| Formula | Space group | Theory | Colour CIELAB (L*) |
|---|---|---|---|
| ZnCu₅BaP₂ | P4/mmm, no. 123 | ML-DFT (r2SCAN) | 71.8 |
| Ru₄ZnVTa₂Sc₂ | P6₃/mmc, no. 194 | ML-DFT (r2SCAN) | 80.0 |
| HfTl₂Y | R3m, no. 160 | ML-DFT (r2SCAN) | 78.8 |
| Tl₄Pd₂Li₃ | P3̄m1, no. 164 | ML-DFT (r2SCAN) | 82.5 |
| AlIn₃BRu₃ | P1, no. 1 | ML-DFT (r2SCAN) | 73.2 |
| Ca2Ga2Zn3 | C2/m | ML-DFT (r2SCAN) | 82.2 |
| Sn₃PtIr₂Y₃ | P6̄2m, no. 189 | ML-DFT (r2SCAN) | 74.1 |
| ZnPtIrSc | F4̄3m, no. 216 | ML-DFT (r2SCAN) | 79.7 |
| Mo₅Ti₇ | C2/m, no. 12 | ML-DFT (r2SCAN) | 80.2 |
| Y18Sb6IrPt2 | P-62m | ML-DFT (r2SCAN) | 69.0 |
| LaAl2Co8Cu4Ni4 | P42/n | ML-DFT (r2SCAN) | 81.7 |
| Zr₄HfC₄ | P6mm, no. 183 | ML-DFT (r2SCAN) | 71.9 |